glassy (Ta2O5)0.333(BaO)0.253(TiO2)0.213(GeO2)0.2; ML-r²SCAN+rVV10 (remark: a learned potential made the glass); volumetric mass density 6.3 g/cm^3
non-crystalline Zr72Ta25P3; ML-r2SCAN meta-GGA (remark: a learned potential made the glass); volumetric mass density 8.6 g/cm^3
glassy (SiO2)0.83(Ta2O5)0.17; ML-r²SCAN+rVV10 (remark: a learned potential made the glass); volumetric mass density 3.8 g/cm^3
amorphous La45Si43K12 oxide; ML-r²SCAN+rVV10 (remark: a learned potential made the glass); volumetric mass density 4.5 g/cm^3
amorphous Ge19Sb31Se50; ML-r²SCAN+rVV10 (remark: a learned potential made the glass); volumetric mass density 5.1 g/cm^3
glassy (In2O3)0.27(SnO2)0.419(TiO2)0.23(Ga2O3)0.081; ML-r²SCAN+rVV10 (remark: a learned potential made the glass); volumetric mass density 6.2 g/cm^3
glassy (Sc2O3)0.47(Ga2O3)0.34(La2O3)0.19; ML-r²SCAN+rVV10 (remark: a learned potential made the glass); volumetric mass density 4.9 g/cm^3
glassy (WO3)0.81(SnO2)0.19; ML-r²SCAN+rVV10 (remark: a learned potential made the glass); volumetric mass density 5.6 g/cm^3
glassy (BaO)0.43(PbO)0.29(SiO2)0.28; ML-r²SCAN+rVV10 (remark: a learned potential made the glass); volumetric mass density 5.8 g/cm^3
amorphous As14Ti86; ML-r²SCAN+rVV10 (remark: a learned potential made the glass); volumetric mass density 4.8 g/cm^3
glassy (ZnO)0.385(MgO)0.332(SnO2)0.214(In2O3)0.07; ML-r²SCAN+rVV10 (remark: a learned potential made the glass); volumetric mass density 5.4 g/cm^3
glassy (SiO2)0.659(TiO2)0.242(La2O3)0.099; ML-r²SCAN+rVV10 (remark: a learned potential made the glass); volumetric mass density 3.4 g/cm^3